monoclinic Zr3Ta8Ag4Mo3Pd4 [Pm] / ML-DFT (r2SCAN) / C11 278 GPa
SrTiO3 (100)/ZnAl2O4 (100) interface / ML-r2SCAN+rVV10 / interface dipole potential -0.97 eV
glassy Si-B-O-N (cation ratio Si:B = 85:15, N/(N+O) = 0.44) / ML-r2SCAN+rVV10 (remark: a learned potential made the glass) / bond length (mean) 1.648 Å
tetragonal Mg2SiO4 [I4/mmm] / ML-DFT (r2SCAN) / ε_ion 18.5
PaS2F2 [P-1] / ML-r2SCAN+rVV10 / ΘD from the first moment of the phonon DOS 452 K
Rb3Pa2PuTe6 [C2/m] / ML-r2SCAN+rVV10 / volume 38.1 Å^3/atom
monoclinic MnN2Pt8 [C2/m] / ML-DFT (r2SCAN) / volume 14.1 Å^3/atom
monoclinic Cu5Bi2O2(PO4)4 [C2] / ML-r2SCAN+U / CB1–CB2 separation within the CBM spin channel 0.05 eV
tetragonal V5MoRu2 [I4/mmm] / ML-DFT (r2SCAN) / cohesive energy 5.47 eV/atom
rhombohedral LaGaIn4Al2 [R-3m] / ML-DFT (r2SCAN) / unscreened Drude plasma energy 5.51 eV
BaIrH6 [R-3m] / ML-DFT (r2SCAN) / energy separation between the two highest valence bands 0.031 eV
Mg2TiRh2 [Cmmm] / ML-DFT (r2SCAN) / imaginary part of the interband dielectric function at 1.5 eV 27.6
orthorhombic K2NaGaBi2 [Ibam] / ML-r2SCAN shifted to the HSE06 gap+SOC / direct absorption coefficient at 589 nm 32.0 per μm
rhombohedral Mg6Zr5MnIn9Pd [R3m] / ML-DFT (r2SCAN) / universal anisotropy index A^U 0.37
rhombohedral Sc3Ti5V3Ga [R3m] / ML-DFT (r2SCAN) / spin polarization of the current 1 %
TiIrAl3 [Pm-3m] / ML-DFT (r2SCAN) (remark: probably metallic, and in good metals electrons carry most of the heat) / κ_min 1.15 W/mK